Surrogate-model predictions for real and hypothetical materials:

[ML-r²SCAN+rVV10 with HSE06 band edges] tetragonal germanium dioxide (100)/strontium titanate (100) heterostructure: valence offset (film less substrate) = -0.9 eV